- Zr24.7Hf7Si1.7O66.7 glass: ML-r2SCAN+rVV10 (remark: a learned potential made the glass) density 6.21 g/cm³
- InAsSbSe glass (atomic ratio In:As:Sb:Se = 9:23:5:63): ML-r2SCAN+rVV10 (remark: a learned potential made the glass) density 4.78 g/cm³
- Ga14.5Sn14.1In8.6O62.8 glass: ML-r2SCAN+rVV10 (remark: a learned potential made the glass) density 6.25 g/cm³
- Al29.2B10.8O60 glass: ML-r2SCAN+rVV10 (remark: a learned potential made the glass) density 2.88 g/cm³
- non-crystalline AlWB (atomic ratio Al:W:B = 47:21:32): ML-r²SCAN (remark: a learned potential made the glass) density 7.12 g/cm³
- non-crystalline NbCoZrB (atomic ratio Nb:Co:Zr:B = 49:43:2:6): ML-r²SCAN (remark: a learned potential made the glass) density 8.52 g/cm³
- amorphous Zr38Al35Ta27 oxide: ML-r2SCAN+rVV10 (remark: a learned potential made the glass) density 5.69 g/cm³
- amorphous Fe93Zn7 oxide: ML-r2SCAN+rVV10 (remark: a learned potential made the glass) density 5.23 g/cm³